GeSe$_3$S (space group P1), vacant Ge site; ML-hybrid DFT (HSE06) (remark: further charges may be stable); charge-state transition level (0/1+) referenced to the VBM 0.4 eV
Al$_2$TiO$_5$ (space group Cmcm), F atom occupying an O lattice site; ML-hybrid DFT (HSE06) (remark: further charges may be stable); charge-state transition level (0/1+) referenced to the VBM 3.8 eV